# Predictions of a model fitted to DFT for materials that may not exist (not calculations)

Within ML-r²SCAN+rVV10 with HSE06 band edges, the PtCoO$_2$(0001) (R$\bar{3}$m)/Lu$_2$SiO$_5$(10$\bar{1}$) (C2/c) contact (remark: this method failed a lab check) is found to have an E$_c$ − E$_F$ at the interface of 2.96 eV.